Approximate values from a learned model for known or invented materials:

Crystal & Space group & Method & Remark & Result \\
\hline
VC(001)/NiAl(110) interface & - & ML-r2SCAN+rVV10 & this method failed a lab check & work of separation 2.21 J/m² \\
tetragonal RaBaTi$_{2}$O$_{6}$ & I4mm, no. 107 & ML-HSE06 hybrid DFT & - & electronic permittivity 4.92 \\